Output of a DFT surrogate for possibly hypothetical materials (not calculations)

| Crystal | Space group | Functional | Electronic contribution to the polarizability [Å³ per formula unit] |
|---|---|---|---|
| Ge(BF4)2 | C2/m | ML-DFT-HSE06 | 9.0 |
| Ba3Tm2O5Cl2 | I4/mmm | ML-DFT-HSE06 | 25.7 |
| Ag2GeSe2O | Cmc21 | ML-DFT-HSE06 | 20.6 |
| Ho2Ti3Te4Pd3Pb4 | P63 | ML-DFT-r2SCAN | 67 |
| Ba2MgSbAs | Cmc21 | ML-r²SCAN and r²SCAN+rVV10 | 29.8 |
| Ca3CoN3 | P63/m | ML-r²SCAN+U and HSE06 | 17.0 |
| TbFe2O4 | C2/c | ML-DFT-HSE06 | 11.5 |
| Sr2Mg3S5 | R-3m | ML-DFT-r2SCAN | 27.0 |